Estimated by a model fitted to DFT

| Formula | Case | Functional | Remark | Result |
|---|---|---|---|---|
| monoclinic HfO<sub>2</sub> | substitutional silver on the hafnium site complexed with substitutional carbon on the oxygen site | ML-predicted HSE06 | shallow levels aren't counted | trap level E<sub>t</sub> − E<sub>v</sub> (+4/+3) 1.25 eV |
| 4H-SiC | carbon vacancy complexed with a fluorine interstitial | ML-HSE06 | shallow levels aren't counted | trap level E<sub>t</sub> − E<sub>v</sub> (+2/+1) 0.5 eV |